Estimates, from a fitted model

# ML-estimated band gap [eV]; ML-estimated melting point [K]
NaSiAsS4 is 2.69 770
Lu8Pb9S21 is 1.60 1500
In0.2Ga1.8O3 is 4.64 1900
Cs3Rb2NiPdCl11 is 1.59 690
Y4GeSe7 is 1.72 1600
AgZn2AlTe4 is 1.99 1200
Cd3Bi2(SeCl4)2 is 2.90 780
Sc2InS4Cl is 2.23 1500
Al0.9In0.1N is 4.96 2400
TeS3 is 1.99 530
Al0.91In0.09Sb0.44P0.56 (F-43m) is 1.65 1500
CaScAgSe3 is 1.74 1400
Na2Ge2Hg3Se8 is 2.02 810
ZnV2P2O9 (Pnma) is 2.06 1500
Rb2Cd(GeSe3)2 is 2.17 910
Se0.9S0.1 is 1.96 470
SrAg2SnS3Se is 1.54 1100
Ho3CuSiS7 is 2.56 1500
Zn2InSbS5 (Cmc21) is 2.34 1100
Y2O2(SeO4) is 4.83 1800
Sr2C(NF)2 is 4.87 1500
InH2C6S4I4N1.2Sb0.8 is 1.90 590
CuSi0.06Ge0.94O3 is 3.54 1400
K0.6Tl0.4FeBr3 is 2.79 710